* Sc2Au3P [Pmm2]: ML-r²SCAN predicted bandgap 0.0 eV
* YNi/AlGaN2(000-1): ML-r2SCAN with HSE06 band edges (remark: this method failed a lab check) ΦBn 1.6 eV
* ordered ScSiTe1.5S1.5 [P1]: ML-r2SCAN+rVV10 modulus of rigidity 17 GPa
* Ag3AlO3 [R-3c], Al monovacancy: ML-r2SCAN with HSE06 band edges (remark: further charges may be stable) (0/-) level relative to the valence band maximum 0.9 eV
* Ce3Ti6V2Bi5N3 [P2/c]: ML-r²SCAN predicted bandgap 0.0 eV
* ScTiVN3 [P3m1]: ML-r²SCAN (remark: without LO-TO splitting) highest phonon wavenumber at q = 0 (without LO–TO splitting) 646 cm^-1
* YNi3 on SiGe(001): ML-r2SCAN with HSE06 band edges (remark: this method failed a lab check) ΦBn 0.4 eV
* amorphous Al60Sc18Si18Ba4 oxynitride with 50% N: ML-r2SCAN+rVV10 (remark: a learned potential made the glass) ΔEf -2.3 eV atom⁻¹
* ZrGe2N [Cmmm], single Ge ↔ Zr site swap, charge: 0: ML-r²SCAN site-exchange energy for two neighboring atoms 3.7 eV
* amorphous Ge–Al–Sc–O–N (29.2 at.% Ge, 3.9 at.% Al, 2.1 at.% Sc, 59.6 at.% O and 5.2 at.% N): ML-HSE (remark: a learned potential made the glass) predicted electronic gap counting tail states 4.2 eV
* Na3VOS3 [R3m]: ML-r2SCAN+rVV10 heat of formation -1.5 eV atom⁻¹
* LiDySn(10-10) [P6_3mc]: ML-r²SCAN surface energy per unit area 1.2 J/m²
* Tc4IrCl5 [C2/m]: ML-r2SCAN+U heat of formation -0.6 eV atom⁻¹
* Zr2AgC [Cmcm]: ML-r²SCAN predicted bandgap 0.0 eV
* monolayer WSSe (S side down) on Co(0001): ML-r2SCAN+rVV10 with HSE06 band edges (remark: this method failed a lab check) ΦBn 0.6 eV
* Mg2Zr6Ti4Mn3Pd [P4/mmm]: ML-r²SCAN compression modulus 85 GPa